{"formula": "Cu2Se3O6", "sg": "P-1", "case": "(10-1) surface, from the bulk band edges", "xc": "ML-hybrid DFT (HSE06)", "ionization potential [eV]": 6.04}
{"formula": "SrAlF5 (strontium aluminum fluoride)", "sg": "C2/c, No. 15", "case": "(11-2) surface plane, from the bulk band edges", "xc": "ML-hybrid DFT (HSE06)", "ionization potential [eV]": 10.16}
{"formula": "IrNiLaO6(0001)", "sg": "P312, No. 149", "case": "from the bulk band edges", "xc": "ML-r2SCAN+U+rVV10", "ionization potential [eV]": 4.33}
{"formula": "Na2VO8P2(010)", "sg": "P2_1/c, No. 14", "case": "from the bulk band edges", "xc": "ML-r2SCAN+U", "ionization potential [eV]": 5.92}